Estimates for ideal, clean interfaces

According to ML-estimated r2SCAN+rVV10, a ThRh3(111) [Pm-3m]/SrHg(110) [Pm-3m] junction has a separation work of 2.21 J/m².